Q: What does ML-r2SCAN give for LaSc7In8Au24 (P-6, No. 174)?
A: The DOS at the Fermi level is 0.40 per eV per atom.

Task: estimate the ML-r2SCAN result for Ba6In12Ga4Ni7Pt2 (Cm).
Answer: DOS at the Fermi level 0.50 per eV per atom

Q: What does ML-r2SCAN give for La5Rh3 (P-1, No. 2)?
A: The DOS at the Fermi level is 0.8 per eV per atom.

Task: estimate the ML-r2SCAN result for CaY2Au4Sn (R-3m, No. 166).
Answer: DOS at the Fermi level 0.37 per eV per atom